Within ML-r2SCAN, the La–In antisite pair in orthorhombic lanthanum indate (space group Ibca) (charge: 0) is found to have an energy to exchange two nearby atoms of 0.7 eV.